Estimated by a model fitted to DFT

beta-Ga2O3 in C2/m, In on Ga's site next to interstitial K / surrogate HSE06 / complex binding energy for neutral pair from neutral constituents (> 0 is attractive) 0.06 eV
m-HfO2, Cr–Mg complex (Cr_{i}–Mg_{Hf}) / ML-HSE06 (remark: shallow levels aren't counted) / (−3/−2) thermodynamic transition level above the valence band edge 5.48 eV
sapphire (Al2O3), C–C complex (C_{i}–C_{Al}) / estimated HSE06 (remark: shallow levels aren't counted) / (−5/−3) thermodynamic transition level above the valence band edge 7.42 eV
ordered Hf0.5Zr0.5O2 in Pc, Mg–As complex (MgHf–AsO), ordered alloy / ML-HSE06 (remark: shallow levels aren't counted) / (+3/+5) thermodynamic transition level above the valence band edge 1.27 eV
4H-CSi in P63mc, Cl–vacancy pair moving on the Si sublattice, q=+1 / surrogate r2SCAN / migration barrier 5.49 eV
diamond-cubic Si in Fd-3m, Pt–vacancy pair moving on the Si sublattice, q=0 / estimated HSE06 / migration barrier 1.45 eV
ordered zinc-blende In0.5Ga0.5As in P-4m2, interstitial Li (Li_{i}) diffusion, q=+1 / ML-predicted r2SCAN / migration barrier 0.49 eV
alpha-quartz GeO2 in P3121, Zn–Cu complex (ZnGe–CuGe) / ML-estimated HSE06 / complex binding energy for Fermi level at the host's own trapped hole's level (> 0 is attractive) 0.9 eV